A fitted model's guesses for possibly hypothetical materials.

Crystal	Space group	Method	Estimated E_g [eV]
LiMnPO₄	Cmcm, No. 63	ML-G0W0 with spin-orbit coupling	6.47